Machine-learning estimates, not calculations

According to ML-estimated r2SCAN+rVV10, MoSi2(001) on a Ga(111) substrate has a work of separation of 2 J/m^2.

According to ML-estimated r2SCAN+rVV10, Ir(111) on a LaCuO2(01-12) substrate (remark: this method failed a lab check: work of separation) has a work of separation of 1.6 J/m^2.

At the ML-estimated r2SCAN+rVV10 level, Ca2ZnN2(001) on a BaSnF6(10-10) substrate shows a work of separation of 0.8 J/m^2.

According to ML-estimated r2SCAN+rVV10, TiAlN2(110) [rock salt (100)] on a MoN(10-10) substrate has a work of separation of 3.1 J/m^2.

According to ML-estimated r2SCAN+rVV10, VN(100) on a Cu3VSe4(100) substrate (remark: this method failed a lab check: work of separation) has a work of separation of 1 J/m^2.

At the ML-estimated r2SCAN+rVV10 level, Pt(111) on a CuBS2(110) substrate (remark: this method failed a lab check: work of separation) shows a work of separation of 1.7 J/m^2.

According to ML-estimated r2SCAN+rVV10, Im-3m V(100) on Cmcm YGe(001) has a work of separation of 2.6 J/m^2.

According to ML-estimated r2SCAN+rVV10, YB4(100) on a Pt2Te3(0001) substrate has a work of separation of 1.4 J/m^2.

According to ML-estimated r2SCAN+rVV10, VP(10-10) on a ScNi2(110) substrate has a work of separation of 3.6 J/m^2.

At the ML-estimated r2SCAN+rVV10 level, P-31m Ta2N(0001) on Im-3m Ta(111) shows a work of separation of 4.7 J/m^2.

According to ML-estimated r2SCAN+rVV10, Pm-3m ZrRh3(100) on Pm-3m TbHg(100) has a work of separation of 4.1 J/m^2.

At the ML-estimated r2SCAN+rVV10 level, Be(0001) on a TbAs(100) substrate shows a work of separation of 1.5 J/m^2.

According to ML-estimated r2SCAN+rVV10, the ZnF2(110)–Pd(001) interface (remark: this method failed a lab check: a work of adhesion's change between two substrates) has a work of separation of 0.8 J/m^2.

According to ML-estimated r2SCAN+rVV10, Nb3Te(100) on a NiGe(001) substrate has a work of separation of 3.4 J/m^2.

According to ML-estimated r2SCAN+rVV10, TlCl(110) on a MgF2(110) substrate has a work of separation of 0.5 J/m^2.

At the ML-estimated r2SCAN+rVV10 level, TaB2(0001) on a NaCl(100) substrate (remark: this method failed a lab check: work of separation) shows a work of separation of 0.4 J/m^2.